Surrogate-model predictions

When a film of Im$\bar{3}$m Na (110) on Immm Sr$_2$PdO$_3$ (001) is calculated with estimated r2SCAN+rVV10 (remark: this method failed a lab check: work of separation), the work of separation is 0.61 J/m².
When Fm-3m Co2MnGa(110) on P-43m Cu3NbSe4(110) is calculated with estimated r2SCAN+rVV10 (remark: this method failed a lab check: work of separation), the work of separation is 1.5 J/m².
We ran estimated r2SCAN+rVV10 on a film of P$\bar{3}$m1 Ni$_2$In$_3$ (0001) on P6/mmm BaAg$_5$ (0001) and found that its work of separation is 1.9 J/m².
We ran estimated r2SCAN+rVV10 on P63/mmc Re(0001) on P4/mmm MnPt(101) and found that its work of separation is 4.54 J/m².
We ran estimated r2SCAN+rVV10 on a film of Fm$\bar{3}$m Cu (110) on P6/mmm YSi$_2$ (10$\bar{1}$0) and found that its work of separation is 2.83 J/m².
When a film of Im$\bar{3}$m Ta (110) on Fm$\bar{3}$m Rh$_2$P (111) is calculated with estimated r2SCAN+rVV10, the work of separation is 4.1 J/m².
We ran estimated r2SCAN+rVV10 on a film of Pnma PtSi (011) on Fm$\bar{3}$m Ag (111) and found that its work of separation is 2.1 J/m².
When a film of Fm$\bar{3}$m Al (100) on I$\bar{4}$2m Ag$_2$ZnSnS$_4$ (110) is calculated with estimated r2SCAN+rVV10 (remark: this method failed a lab check: work of separation), the work of separation is 1.25 J/m².
We ran estimated r2SCAN+rVV10 on a film of Pm$\bar{3}$m TaIr$_3$ (100) on Pnma ZrPtGe (100) and found that its work of separation is 5.42 J/m².
We ran estimated r2SCAN+rVV10 on a film of P4/mbm Hf$_3$Si$_2$ (100) on R$\bar{3}$m RbHoO$_2$ (0001) (remark: this method failed a lab check: work of separation) and found that its work of separation is 0.36 J/m².
When a film of P$\bar{3}$m1 ZrSe$_2$ (0001) on P$\bar{6}$m2 GaSe (0001) is calculated with estimated r2SCAN+rVV10, the work of separation is 0.32 J/m².
We ran estimated r2SCAN+rVV10 on a film of Cmcm ZrGe$_2$ (021) on P$\bar{4}$3m Cu$_3$TaS$_4$ (110) (remark: this method failed a lab check: work of separation) and found that its work of separation is 0.85 J/m².
When Co (0001) deposited on OsB$_2$ (210) is calculated with estimated r2SCAN+rVV10 (remark: this method has passed no lab check, and failed one on pairs that react), the work of separation is 3.68 J/m².
When a film of P4/ncc Sr$_3$SiO$_5$ (100) on Pc Ag$_2$ZnSiO$_4$ (010) is calculated with estimated r2SCAN+rVV10, the work of separation is 1.25 J/m².
When a film of C2/m Ni$_3$Sn$_4$ (20$\bar{1}$) on P6$_3$/mmc Mg (10$\bar{1}$0) is calculated with estimated r2SCAN+rVV10, the work of separation is 1.79 J/m².
We ran estimated r2SCAN+rVV10 on a film of P2$_1$/m HfSe$_3$ (001) on Pbcn BiVO$_4$ (010) and found that its work of separation is 0.28 J/m².